formula & space group & method & remark & result \\
\hline
S$_{5}$P$_{2}$(001) slab & C2/c, no. 15 & ML-r²SCAN & - & E$_{surf}$ 0.05 J/m^2 \\
Na$_{5}$TaWSe$_{8}$ & C2, no. 5 & ML-r²SCAN and r²SCAN+rVV10 & - & static ε$_{r}$ 9.0 \\
Nb$_{2}$B$_{3}$(010) [Cmcm]/BaSrTi$_{2}$O$_{6}$(100) [I4mm] [perovskite (110)] contact & - & ML-r²SCAN+rVV10 with HSE06 band edges & this method failed a lab check & Schottky barrier to the conduction band 0.13 eV \\
Ca$_{4}$H$_{8}$HoNO$_{8}$ & P2$_{1}$, no. 4 & ML-r²SCAN+rVV10 & - & electron effective mass 0.62 m0 \\